Estimated by a model fitted to DFT

[ML-predicted r²SCAN+rVV10] LaCuOS(001)/LaOCl(001) interface: work of separation = 0.71 J m⁻²
[ML-predicted r²SCAN+rVV10] NdPt2(110)/δ-NbN(100) interface: work of separation = 2.17 J m⁻²
[ML-predicted r²SCAN+rVV10] PdTe2(0001)/cubic ZrO2(110) interface (remark: this method failed a lab check: work of separation): work of separation = 0.58 J m⁻²
[ML-predicted r²SCAN+rVV10] In(001)/CuInSe2(110) interface (remark: this method failed a lab check: work of separation): work of separation = 0.62 J m⁻²